# Neural-network predictions for possibly hypothetical materials (not first-principles results)

| Compound | Space group | Method | Shear modulus [GPa] |
|---|---|---|---|
| CoSr2B6O12 | R-3 | ML-r²SCAN+U | 37.6 |